Task: estimate the ML-r2SCAN result for ZnSi in C2/m, no. 12.
Answer: Drude plasma frequency 6.84 eV